ML estimates (not calculations):

When SiO<sub>2</sub>/HfO<sub>2</sub> (amorphous, oxide dipole layer with Mg/Y = 50/50) is calculated with ML-r²SCAN (remark: a learned potential made the glass; this method failed a lab check; the HfO2 is largely crystalline), the threshold shift is -0.371 V.
We ran ML-r²SCAN with HSE06 band edges on a film of ReB<sub>2</sub> on 6H-SiC(0001) (remark: this method failed a lab check) and found that its electron barrier is 0.32 eV.
When amorphous Fe71B18Cr11 is calculated with ML-r²SCAN (remark: a learned potential made the glass), the formation energy is 0.11 eV/atom.
We ran ML-r²SCAN on the boron–vanadium anti-site defect pair in NbV<sub>2</sub>B<sub>4</sub> (Immm, #71) (charge: 0) and found that its energy to exchange two nearby atoms is 7.24 eV.
We ran ML-r²SCAN with HSE06 band edges on a film of ZrRu<sub>2</sub> on InP(110) (remark: this method failed a lab check) and found that its electron barrier is 0.25 eV.
We ran ML-GGA-PBEsol on a (20-21) slab of MgNbMn<sub>4</sub> (P6<sub>3</sub>mc, #186) and found that its surface energy is 2.79 J/m².
We ran ML-r²SCAN+rVV10 with HSE06 band edges on Sr on La's site in La3Au3Bi4 (I-43d) (in the growth that favours it most) (remark: further charges may be stable) and found that its formation energy with Fermi level in mid gap is 0.20 eV.
We ran ML-r²SCAN on amorphous Co<sub>0.88</sub>Zr<sub>0.09</sub>Ni<sub>0.03</sub> alloy (remark: a learned potential made the glass; the modulus is about 15% above a fully relaxed glass's) and found that its Young's modulus is 149 GPa.
We ran ML-r²SCAN with HSE06 band edges on the Cl<sub>O</sub> defect in Hf<sub>2</sub>Ta<sub>2</sub>O<sub>9</sub> (P2/m, #10) (remark: further charges may be stable) and found that its transition level above valence band (0/-1) is 4.49 eV.
When the O<sub>N</sub> defect in ScWN<sub>3</sub> (R3c, #161) is calculated with ML-r²SCAN with HSE06 band edges (remark: further charges may be stable), the transition level above valence band (+1/0) is 2.45 eV.
When BaAl6Cr2Pt2 (C2) is calculated with ML-r²SCAN, the estimated band gap is 0.00 eV.
When C on O's site in LiTaO3 (R-3) (in the growth that favours it most) is calculated with ML-r²SCAN with HSE06 band edges (remark: further charges may be stable), the formation energy with Fermi level in mid gap is 3.31 eV.